Surrogate-model predictions for possibly hypothetical materials (not first-principles results):

We ran ML-HSE06 hybrid DFT on Fe8MnK16B7O32 (C2) and found that its magnetisation μ0M is 0.08 T.